However they are worded, all statements below give machine-learned estimates of the named method's results, not calculations or measurements. Some random noise has been added.

As for a film of AgMg(110) on W2B(101) (CuAl2 type) with 2.5 atoms of nitrogen per square nanometre at the interface (remark: this method has passed no lab check, and failed one on pairs that react), the interfacial work of separation with ML-predicted r2SCAN+rVV10 comes out at about 2.81 J/m².
ML-predicted r2SCAN+rVV10 puts the relaxed work of adhesion for a layer of Rh(111) on a substrate of LiF(001) (rock salt type) with carbon at 8.1 atoms per nm² sandwiched between them (remark: this method failed a lab check: a work of adhesion's change between two substrates) at 0.5 J/m².
Within the ML-predicted r2SCAN meta-GGA approximation, the relaxed separation work for a layer of Ca(111) on a substrate of ScB2(10-11) (aluminium diboride type) with boron at a dose of 5.6e14 cm^-2 sandwiched between them (remark: not checked against measurements) takes the value 2.0 J/m².
The ML-predicted r2SCAN meta-GGA prediction for the separation energy per unit area (after relaxation, impurity kept on the side that minimizes the energy) of an overlayer of Sn(100) on Li3PO4(110) (lithiophosphate type) with 9.5 chromium atoms per square nanometre at the buried interface (remark: not checked against measurements) is 0.64 J/m².
Method: ML-predicted r2SCAN meta-GGA; property: relaxed separation energy per unit area; structure: a layer of In(101) on a substrate of VSi-terminated V3Si(001) (A15 type) with 4.6e14 zirconium atoms per square centimetre sandwiched between them (remark: not checked against measurements); value: 2.0 J/m².
We consider an interface holding 5.5 atoms of sulfur per square nanometre between CuPd(110) and Sr-terminated SrVO3(001) (cubic perovskite type) (remark: not checked against measurements), for which the ML-predicted r2SCAN meta-GGA relaxed separation work (lower of the values for leaving the impurity on the film or on the substrate) is 0.78 J/m².
What does ML-predicted r2SCAN meta-GGA give for the relaxed work of separation (cost per unit area of detaching the film, with the impurity on the more favourable face) of CuAu(101) on MoO2(-101) (tugarinovite type) with titanium impurities at 8.3e14 cm⁻² where the two meet (remark: not checked against measurements)? 1.4 J/m².
In ML-predicted r2SCAN+rVV10, the work of separation associated with a layer of In(101) on a substrate of Ta-terminated TaN(0001) (tungsten carbide structure) with sulfur at a coverage of 1.00 ML sandwiched between them (remark: this method has passed no lab check, and failed one on pairs that react) is about 0.5 J/m².
Entry for the Al(111)/VB(101) (CrB type) stack with nitrogen at a dose of 3.0e14 cm^-2 between the layers (remark: not checked against measurements): ML-predicted r2SCAN meta-GGA relaxed separation work = 2.49 J/m².
The ML-predicted r2SCAN+rVV10 interfacial work of separation for Mo(110) on Y2O3(110) (bixbyite type) with 13.9 atoms of nitrogen per square nanometre where the two meet (remark: this method failed a lab check: a work of adhesion's change between two substrates) is 1.82 J/m².
The relaxed work of separation (impurity left on the energetically preferred surface) for a layer of Rh(111) on a substrate of Sr2TiO4(001) (K2NiF4 type) with 12.0 atoms of hydrogen per square nanometre sandwiched between them (remark: this method failed a lab check: a work of adhesion's change between two substrates), according to ML-predicted r2SCAN+rVV10, is about 1.14 J/m².
Evaluating the work of separation after relaxation for Mo(110) bonded to TaN-terminated Ta2N(10-11) (ε-Fe2N type) with a sheet density of 1.1e15 sulfur atoms per cm² in between (remark: not checked against measurements) with ML-predicted r2SCAN meta-GGA gives 1.44 J/m².
Density functional theory with ML-predicted r2SCAN+rVV10 puts the relaxed work of separation (cost per unit area of detaching the film, with the impurity on the more favourable face) for the In(101)/Ti5Si3(10-10) (Mn5Si3 type) interface after the addition of boron at a coverage of 1.36 ML (remark: this method has passed no lab check, and failed one on pairs that react) at about 1.5 J/m².
In the ML-predicted r2SCAN+rVV10 description of NaCl(001) (rock salt type) coated with Ta(110), with fluorine at 11.0 atoms per nm² at the boundary (remark: this method failed a lab check: a work of adhesion's change between two substrates), the relaxed work of separation (impurity left on the energetically preferred surface) is 0.5 J/m².
As for a film of Cd(0001) on Al-terminated AlB2(0001) (aluminium diboride type) with sulfur at a coverage of 0.57 ML at the interface (remark: this method has passed no lab check, and failed one on pairs that react), the work of separation (relaxed separated slabs minus the joined interface, per unit area, with the impurity on its preferred side) with ML-predicted r2SCAN+rVV10 comes out at 0.4 J/m².
For Ag(111) on Al-terminated Ti2AlC(0001) (211 MAX type) with 3.1 atoms/nm² of titanium between them (remark: not checked against measurements), the ML-predicted r2SCAN meta-GGA relaxed interfacial work of separation is 2.5 J/m².
Applied to Pd(001) on W2C(111) (ζ-Fe2N type) with chlorine at 1/3 monolayer coverage trapped beneath the film (remark: not checked against measurements), ML-predicted r2SCAN meta-GGA gives the relaxed interfacial work of separation as about 0.7 J/m².
